- CsMo3O9(001) (space group C2/m, No. 12): ML-r2SCAN ionization potential 3.86 eV
- NaVO3 (space group R3c), (12-32) surface: ML-r2SCAN+rVV10 ionization potential 6.84 eV
- BeMgN4Si2(103) (space group I-4, No. 82): ML-r2SCAN+rVV10 ionization potential 5.12 eV
- Na5TiN3 (space group Imm2), (010) surface: ML-r2SCAN ionization potential 1.94 eV
- CdTa2O6 (space group Pbcn), (010) surface: ML-r2SCAN+rVV10 ionization potential 7.79 eV
- HgNaRbSnTe4(100) (space group I-4, No. 82): ML-r2SCAN ionization potential 5.52 eV
- BrFeHg2O3(001) (space group P4/nmm, No. 129): ML-r2SCAN+U+rVV10 ionization potential 6.86 eV
- CO8Ti3(101) (space group C222, No. 21): ML-r2SCAN ionization potential 7.28 eV
- Cs4MoWO6 (space group C2), (10-1) surface: ML-r2SCAN ionization potential 1.49 eV
- Se2Sn(100) (space group Fd-3m, No. 227): ML-r2SCAN+rVV10 ionization potential 5.81 eV
- Gd3O7W(111) (space group C2221, No. 20): ML-r2SCAN ionization potential 3.94 eV
- As2Ca4Te(100) (space group I-42d, No. 122): ML-r2SCAN ionization potential 4.29 eV
- Br2Mo2S(100) (space group Cmcm, No. 63): ML-r2SCAN+rVV10 ionization potential 5.10 eV
- AlGaSe3(101) (space group Cc, No. 9): ML-r2SCAN ionization potential 6.01 eV
- Al2MgO6Sn(010) (space group Pna21, No. 33): ML-r2SCAN ionization potential 7.10 eV
- AsO4Sb(001) (space group P4/nmm, No. 129): ML-r2SCAN+rVV10 ionization potential 6.56 eV
- F28Hf2SnTa4(110) (space group Fm-3m, No. 225): ML-r2SCAN+rVV10 ionization potential 5.36 eV
- InNNa3P2(01-12) (space group R3, No. 146): ML-r2SCAN+rVV10 ionization potential 3.04 eV
- BrKO3(210) (space group Pmma, No. 51): ML-r2SCAN ionization potential 6.88 eV
- AgGe2Br5 (space group C2/m), (001) surface: ML-r2SCAN+rVV10 ionization potential 6.19 eV
- AsMg2NaS4Y2(31-1) (space group C2/m, No. 12): ML-r2SCAN+rVV10 ionization potential 4.49 eV
- CaSnB12 (space group Fm-3m), (111) surface: ML-r2SCAN ionization potential 4.66 eV
- Li5SiP3 (space group Cc), (11-1) surface: ML-r2SCAN ionization potential 3.77 eV
- AsFeO4(100) (space group Cmcm, No. 63): ML-r2SCAN ionization potential 8.14 eV